# ML estimates for real and hypothetical materials (not first-principles results)

When KNbO3/PbHfO3, coherently strained to (001)-oriented PbZr0.25Ti0.75O3 is calculated with an ML model of a dielectric-dependent hybrid + SOC (remark: this method failed a lab check), the valence band offset (first layer relative to the second layer) is -0.8 eV.
We ran an ML model of a dielectric-dependent hybrid + SOC on β-Al1.25In0.5Ga0.25O3/β-(AlxGa1−x)2O3 (x = 0.375), coherently strained to (001)-oriented β-Al0.75In0.5Ga0.75O3 (remark: this method failed a lab check) and found that its valence band offset (first layer relative to the second layer) is -0.1 eV.
We ran an ML model of a dielectric-dependent hybrid + SOC on BaSnxGe1−xO3 (x = 0.5)/PbHfxTi1−xO3 (x = 0.5), coherently strained to (001)-oriented SrTiO3 (remark: this method failed a lab check) and found that its valence band offset (first layer relative to the second layer) is -1.3 eV.
We ran an ML model of a dielectric-dependent hybrid + SOC on LaGaxSc1−xO3 (x = 0.75)/PbSnO3, coherently strained to (001)-oriented KNbO3 (remark: this method failed a lab check) and found that its valence band offset (first layer relative to the second layer) is -0.5 eV.
When AgTaO3/KTaxSb1−xO3 (x = 0.5), coherently strained to (001)-oriented KTa0.75Sb0.25O3 is calculated with an ML model of a dielectric-dependent hybrid + SOC (remark: this method failed a lab check), the valence band offset (first layer relative to the second layer) is 1.0 eV.
When BaSnO3/BaxSr1−xZrO3 (x = 0.5), coherently strained to (001)-oriented Ba0.5Sr0.5ZrO3 is calculated with an ML model of a dielectric-dependent hybrid + SOC (remark: this method failed a lab check), the valence band offset (first layer relative to the second layer) is 0.0 eV.
When β-(AlxGa1−x)2O3 (x = 0.75)/β-(AlxGa1−x)2O3 (x = 0.625), coherently strained to (010)-oriented β-Ga2O3 is calculated with an ML model of a dielectric-dependent hybrid + SOC (remark: this method failed a lab check), the valence band offset (first layer relative to the second layer) is -0.1 eV.
We ran an ML model of a dielectric-dependent hybrid + SOC on NaTaxSb1−xO3 (x = 0.25)/CaZrO3, coherently strained to (001)-oriented K0.5Ag0.5NbO3 (remark: this method failed a lab check) and found that its valence band offset (first layer relative to the second layer) is -0.2 eV.
We ran an ML model of a dielectric-dependent hybrid + SOC on LaxBi1−xLuO3 (x = 0.5)/LaxBi1−xScO3 (x = 0.5), coherently strained to (001)-oriented SrTiO3 (remark: this method failed a lab check) and found that its valence band offset (first layer relative to the second layer) is 0.3 eV.
We ran an ML model of a dielectric-dependent hybrid + SOC on AgNbO3/SrZr0.75Ge0.25O3 on NdScO3(001) (remark: this method failed a lab check) and found that its valence band offset (first layer relative to the second layer) is 1.2 eV.
We ran an ML model of a dielectric-dependent hybrid + SOC on KTaO3/AgTaxNb1−xO3 (x = 0.5), coherently strained to (001)-oriented BaSn0.5Ge0.5O3 (remark: this method failed a lab check) and found that its valence band offset (first layer relative to the second layer) is -0.7 eV.
When β-Al0.5In0.25Ga1.25O3/β-(InxGa1−x)2O3 (x = 0.25), coherently strained to (010)-oriented β-Ga2O3 is calculated with an ML model of a dielectric-dependent hybrid + SOC (remark: this method failed a lab check), the valence band offset (first layer relative to the second layer) is 0.0 eV.
We ran an ML model of a dielectric-dependent hybrid + SOC on SrSn0.75Ti0.25O3/YInO3 on BaTiO3(001) (remark: this method failed a lab check) and found that its valence band offset (first layer relative to the second layer) is -0.6 eV.
When PbTiO3/KxNa1−xSbO3 (x = 0.5), coherently strained to (001)-oriented GdScO3 is calculated with an ML model of a dielectric-dependent hybrid + SOC (remark: this method failed a lab check), the valence band offset (first layer relative to the second layer) is 1.7 eV.
When BaTiO3/LaScO3, coherently strained to (001)-oriented AgTaO3 is calculated with an ML model of a dielectric-dependent hybrid + SOC (remark: this method failed a lab check), the valence band offset (first layer relative to the second layer) is 0.2 eV.
When Ba0.5Pb0.5Hf0.25Sn0.75O3/PbTiO3, coherently strained to (001)-oriented LSAT is calculated with an ML model of a dielectric-dependent hybrid + SOC (remark: this method failed a lab check), the valence band offset (first layer relative to the second layer) is -0.9 eV.
We ran an ML model of a dielectric-dependent hybrid + SOC on KTa0.25Nb0.75O3/KNbO3 on PbZr0.5Sn0.5O3(001) (remark: this method failed a lab check) and found that its valence band offset (first layer relative to the second layer) is 0.0 eV.
When LaxY1−xLuO3 (x = 0.5)/LaLuO3, coherently strained to (001)-oriented KTaO3 is calculated with an ML model of a dielectric-dependent hybrid + SOC (remark: this method failed a lab check), the valence band offset (first layer relative to the second layer) is 0.0 eV.
We ran an ML model of a dielectric-dependent hybrid + SOC on CaxPb1−xZrO3 (x = 0.5)/NaTaxSb1−xO3 (x = 0.5), coherently strained to (001)-oriented KTaO3 (remark: this method failed a lab check) and found that its valence band offset (first layer relative to the second layer) is 1.5 eV.
When KxAg1−xNbO3 (x = 0.5)/KNbxSb1−xO3 (x = 0.5), coherently strained to (001)-oriented SrTiO3 is calculated with an ML model of a dielectric-dependent hybrid + SOC (remark: this method failed a lab check), the valence band offset (first layer relative to the second layer) is 1.0 eV.
We ran an ML model of a dielectric-dependent hybrid + SOC on CaSnxGe1−xO3 (x = 0.5)/CaTiO3, coherently strained to (001)-oriented Ba0.5Sr0.5Hf0.25Sn0.75O3 (remark: this method failed a lab check) and found that its valence band offset (first layer relative to the second layer) is -0.6 eV.
When SrGeO3/Na0.5Ag0.5TaO3 on Ba0.5Pb0.5Sn0.5Ti0.5O3(001) is calculated with an ML model of a dielectric-dependent hybrid + SOC (remark: this method failed a lab check), the valence band offset (first layer relative to the second layer) is -0.1 eV.
We ran an ML model of a dielectric-dependent hybrid + SOC on LaGaxSc1−xO3 (x = 0.25)/SrHfO3, coherently strained to (001)-oriented SrZr0.75Hf0.25O3 (remark: this method failed a lab check) and found that its valence band offset (first layer relative to the second layer) is 0.6 eV.
We ran an ML model of a dielectric-dependent hybrid + SOC on β-Al1.5In0.5O3/β-Ga2O3 on β-Al0.25Ga1.75O3(010) (remark: this method failed a lab check) and found that its valence band offset (first layer relative to the second layer) is -0.2 eV.
We ran an ML model of a dielectric-dependent hybrid + SOC on CaxPb1−xSnO3 (x = 0.5)/BaxPb1−xTiO3 (x = 0.5), coherently strained to (001)-oriented CaHfO3 (remark: this method failed a lab check) and found that its valence band offset (first layer relative to the second layer) is -0.2 eV.
We ran an ML model of a dielectric-dependent hybrid + SOC on KTaxNb1−xO3 (x = 0.5)/CaxPb1−xSnO3 (x = 0.5), coherently strained to (001)-oriented PbZrO3 (remark: this method failed a lab check) and found that its valence band offset (first layer relative to the second layer) is -0.2 eV.
We ran an ML model of a dielectric-dependent hybrid + SOC on BiAlxSc1−xO3 (x = 0.25)/PbZrxSn1−xO3 (x = 0.75), coherently strained to (001)-oriented BiScO3 (remark: this method failed a lab check) and found that its valence band offset (first layer relative to the second layer) is 0.0 eV.
When La0.5Bi0.5Al0.75Sc0.25O3/KNbO3, coherently strained to (001)-oriented KTaO3 is calculated with an ML model of a dielectric-dependent hybrid + SOC (remark: this method failed a lab check), the valence band offset (first layer relative to the second layer) is 0.3 eV.
We ran an ML model of a dielectric-dependent hybrid + SOC on β-AlxIn1−xGaO3 (x = 0.5)/β-(AlxGa1−x)2O3 (x = 0.75), coherently strained to (010)-oriented β-Al0.75In0.25GaO3 (remark: this method failed a lab check) and found that its valence band offset (first layer relative to the second layer) is 0.4 eV.
We ran an ML model of a dielectric-dependent hybrid + SOC on β-Al1.5In0.25Ga0.25O3/β-AlxIn1−xGaO3 (x = 0.5), coherently strained to (−201)-oriented β-Ga2O3 (remark: this method failed a lab check) and found that its valence band offset (first layer relative to the second layer) is -0.6 eV.
We ran an ML model of a dielectric-dependent hybrid + SOC on β-Al0.25In0.25Ga1.5O3/β-(AlxGa1−x)2O3 (x = 0.625), coherently strained to (−201)-oriented β-Al0.5Ga1.5O3 (remark: this method failed a lab check) and found that its valence band offset (first layer relative to the second layer) is 0.5 eV.
We ran an ML model of a dielectric-dependent hybrid + SOC on KTaxNb1−xO3 (x = 0.25)/LaAlxSc1−xO3 (x = 0.25), coherently strained to (001)-oriented KTa0.25Nb0.75O3 (remark: this method failed a lab check) and found that its valence band offset (first layer relative to the second layer) is 0.0 eV.